Surrogate-model predictions

Calculations on a hexagonal ZrB2(10-11)/cubic Ir(110) stack with ML-predicted r2SCAN+rVV10 yield an interface separation energy of 5 J/m^2.
With ML-predicted r2SCAN+rVV10, we obtain for a cubic MgPd(110)/cubic GaSb(110) stack (remark: this method failed a lab check: work of separation) an interface separation energy of 1.48 J/m^2.
Calculations on P63/mmc TiSe(10-10) on I41/amd YSi2(103) with ML-predicted r2SCAN+rVV10 yield an interface separation energy of 1.15 J/m^2.
Calculations on a rhombohedral Zr3O(10-11)/cubic ScRh3(100) stack with ML-predicted r2SCAN+rVV10 yield an interface separation energy of 4.87 J/m^2.
With ML-predicted r2SCAN+rVV10, we obtain for a hexagonal Re(0001)/hexagonal Hf5Si3(0001) stack an interface separation energy of 4.29 J/m^2.
With ML-predicted r2SCAN+rVV10, we obtain for a cubic CoGa(110)/tetragonal SrNb4O6(001) stack an interface separation energy of 1.49 J/m^2.
With ML-predicted r2SCAN+rVV10, we obtain for a cubic BaTe(100)/orthorhombic CrSBr(001) stack an interface separation energy of 0.27 J/m^2.
Calculations on P63/mmc LaSeF(10-12) on P4/nmm LaOF(101) with ML-predicted r2SCAN+rVV10 yield an interface separation energy of 0.95 J/m^2.
With ML-predicted r2SCAN+rVV10, we obtain for Fm-3m TaC(100) on P63/mmc Co(10-10) an interface separation energy of 2.76 J/m^2.
With ML-predicted r2SCAN+rVV10, we obtain for I4/mcm Mo2B(101) on P-3m1 Ni2In3(10-10) an interface separation energy of 3.65 J/m^2.
With ML-predicted r2SCAN+rVV10, we obtain for anti-CdI2-structured Nb2C(01−12) covered by Pb(001) (remark: this method has passed no lab check, and failed one on pairs that react) a work of interfacial separation per unit area of 2.15 J/m^2.
Calculations on an orthorhombic LaRh(010)/hexagonal MoC(10-10) stack with ML-predicted r2SCAN+rVV10 yield an interface separation energy of 3.32 J/m^2.
Calculations on a hexagonal RhTe(10-10)/cubic Nb3Al2C(110) stack with ML-predicted r2SCAN+rVV10 yield an interface separation energy of 2.8 J/m^2.
With ML-predicted r2SCAN+rVV10, we obtain for a cubic LaZn(110)/orthorhombic GdAlO3(001) stack (remark: this method failed a lab check: work of separation) an interface separation energy of 1.47 J/m^2.
With ML-predicted r2SCAN+rVV10, we obtain for a cubic PrMg2(111)/hexagonal VB2(10-11) stack an interface separation energy of 2.79 J/m^2.
Calculations on ilmenite-structured MgTiO3(0001) covered by Ni(001) with ML-predicted r2SCAN+rVV10 (remark: this method failed a lab check: a work of adhesion's change between two substrates) yield a work of interfacial separation per unit area of 0.98 J/m^2.